Estimates, from a fitted model

Table. ML-estimated atomic volume [Å³].
F$_8$H$_{12}$N$_4$Pd: 9.06
C$_6$Cs$_2$F$_2$OSr: 19.24
CrH$_8$C$_4$Cl$_6$O: 15.16
Cs2K3RbSn3O7: 22.8
K$_{0.3}$Rb$_{0.7}$GdS$_2$: 27.4
FeMg$_6$Mn$_6$O$_{12}$Se: 11.31
Na2EuMn2As3: 22.6
monoclinic C$_{26}$H$_{26}$F$_2$N$_2$O$_3$ (P2$_1$, #4): 9.54
BaMgO$_8$Se$_2$: 13.97
C$_2$Ni: 8.27
ZnSiS3: 20.2
H$_4$MoO$_{14}$S$_3$: 12.13
Co$_2$GeYb: 14.49
Y0.2Er0.8Si: 20.8
Ca3MgTi4O12: 10.93
K$_2$O$_{20}$V$_4$W$_3$: 14.43
SiYbZn: 19.59
CdAg2SiSe4: 25.0
FeP2H6NO8: 9.57
O$_9$Sb$_2$TiZn$_2$: 11.23
SrGa$_{0.4}$Al$_{1.6}$O$_4$: 14.12
NbLaTi2O8: 12.31
monoclinic Ag$_2$BaMnSe$_8$V$_2$ (C2/c, #15): 24.4
NdRu4Sn6: 20.4
Tb2NiBi2O7: 13.84
F$_6$H$_8$O$_2$Te: 10.10
Ba2Nd2Se2O11: 15.27
hexagonal H$_7$Mg$_2$NaRu (P6$_3$/mmc, #194): 10.10
H$_6$C$_6$S$_3$Cl$_2$: 13.93
orthorhombic InSbSe$_3$ (Pnma, #62): 26.5
MgOsSO6: 12.15
Mn$_3$Bi$_{0.78}$Pd$_{0.22}$N$_{0.91}$: 14.50